Throughout this document, values are a machine-learned model's estimates of what the named functional would produce, not calculations or measurements. Some random noise has been added.

The ML-r2SCAN energy of segregation (dopant at the optimal interface site minus dopant in the semiconductor) for the Zn-on-Ge substitution at the junction of Sr (fcc) and Ge(001) (remark: an idealized interface) is -1.20 eV.
For the Ag(111)-on-ζ-Fe2N-type W2C(101) interface carrying 12.9 Si atoms per square nanometre (remark: this method has passed no lab check, and failed one on pairs that react), ML-r2SCAN+rVV10 gives the relaxed separation energy per unit area as 1.9 J/m².
Applied to Sb at a site normally held by Si at the interface of Hf5Ge3 on Si(001) (remark: an idealized interface), ML-r2SCAN gives the interface segregation energy (lowest-energy interface site minus semiconductor bulk site) as -0.74 eV.
What does ML-HSE06 give for the defect-defect binding energy of the Ca-on-Mo substitution next to the Bi-on-Mo substitution in monolayer MoSe2 (remark: all defects neutral)? 0.83 eV.
Our ML-r2SCAN estimate of the segregation energy (energy change on moving the dopant from inside the semiconductor to its most stable interface site) for a substitutional Mg atom at the interface between EuSi2 and Si(001) (remark: an idealized interface) is -3.4 eV.
ML-HSE06 | an interstitial B atom adjacent to substitutional S on the Si site in SiGe | pair dissociation energy (energy needed to split the neutral pair into isolated neutral defects) | 2.8 eV
What does ML-r2SCAN+rVV10 give for the separation energy per unit area (after relaxation, impurity kept on the side that minimizes the energy) of the interface between Rh(001) and A-type sesquioxide-type La2O3(0001) containing 3.7e14 atoms/cm² of O (remark: this method failed a lab check: a work of adhesion's change between two substrates)? 1.6 J/m².
System: the TiN(001)/ZrO2(210) (polar orthorhombic hafnia structure) boundary decorated with 7.8e14 C atoms per square centimetre (remark: not checked against measurements); functional: ML-r2SCAN; relaxed separation work (lower of the values for leaving the impurity on the film or on the substrate): 0.62 J/m².
The ML-HSE06 functional places the pair binding energy (neutral charge states, negative if unbound) for the nearest-neighbour pair of a single Mn atom replacing Si and N at a site normally held by O in hafnon, HfSiO4 at 2.07 eV.
Property: defect-defect binding energy; system: the In monovacancy with the Br-on-As substitution as its nearest neighbour in InGaAs2 (P-4m2) (remark: all defects neutral); ML-HSE06 value: 1.93 eV.
The predicted segregation energy per dopant atom for B occupying one Si site at the junction of Yb3Si5 and SiGe(001) (remark: an idealized interface), using ML-r2SCAN, is about -1.0 eV.
The entry for Ge (Fd-3m) containing Ni at an interstitial site attached to a vacancy whose nearest neighbours include two Ga records the ML-HSE06 interstitial detachment energy (cost of moving the added interstitial far from the cluster, all species neutral) as 2.88 eV.
